compound	space group	system	method	remark	result
Si2As2S7(100) surface	No. 43	-	ML-r2SCAN	-	surface energy γ 0.11 J m⁻²
Au(111)/1L Bi2Te3 junction	-	-	ML-r2SCAN+rVV10 with HSE06 band edges	this method failed a lab check	Schottky barrier height for electrons -0.60 eV
Rb3Np(PO4)2	C2/m	-	ML-r2SCAN	-	electron effective mass 10.6 mₑ
TaZrScO6	No. 97	-	ML-r2SCAN	-	compression modulus 190 GPa
film of B2 NdCd(110) on hexagonal Mg(0001)	-	-	ML-r2SCAN+rVV10	this method failed a lab check	ideal work of separation (W_sep) 1.51 J m⁻²
amorphous Si61Al33Ti6 oxynitride with 18% N	-	-	an ML model of a learned potential	-	density 2.60 g/cc
SiAsSe glass (atomic ratio Si:As:Se = 15:40:45)	-	-	ML-r2SCAN with HSE06's shift	a learned potential made the glass; this method failed a lab check	predicted Tauc band gap 1.64 eV
TiZr2GeO8	No. 82	point defect Ti(i), in the growth environment that most promotes this defect	ML-r2SCAN with HSE06 band edges	further charges may be stable	ΔH_f (E_F = E_VBM + E_g/2) 1.83 eV
Zr4C2Sb	No. 63	point defect v(Zr)^{0}, Zr-rich limit	ML-r2SCAN	-	E_f 3.23 eV
Nb6C5 on 3C-SiC(001)	-	-	ML-r2SCAN with HSE06 band edges	this method failed a lab check	Schottky barrier height for electrons 0.32 eV
Ga/Si1−xGex (x = 0.5625) heterojunction grown on GaAs(001)	-	-	ML-HSE06 with spin–orbit coupling	this method failed a lab check	band offset VBM(Ga) − VBM(Si0.4375Ge0.5625) -0.05 eV
GeSiSbTe glass (atomic ratio Ge:Si:Sb:Te = 9:33:5:53)	-	-	ML-r2SCAN+rVV10	a learned potential made the glass	elastic modulus (E) 23.5 GPa